Approximate values from a learned model for possibly hypothetical materials (not first-principles results):

Sr2P2S6 (P2_1/c); ML-r2SCAN and r2SCAN+rVV10; electronic permittivity: 4.52
Mg2TeO (I-42d); ML-r2SCAN and r2SCAN+rVV10; electronic permittivity: 4.78
Cu4HfO4 (P321); ML-HSE06 hybrid DFT; electronic permittivity: 5.21
AlHfO2(BO3) (P2_1); ML-HSE06 hybrid DFT; electronic permittivity: 3.19
Ag3Ta3OS2F12 (Cc); ML-r2SCANh; electronic permittivity: 2.86
Dy2GeO4Se (Pbcm); ML-HSE06 hybrid DFT; electronic permittivity: 4.79
C8H8N2O4 (P-1); ML-HSE06 hybrid DFT; electronic permittivity: 2.88
SrMg2WN4 (P3_121); ML-r2SCAN meta-GGA; electronic permittivity by r2SCAN: 5.01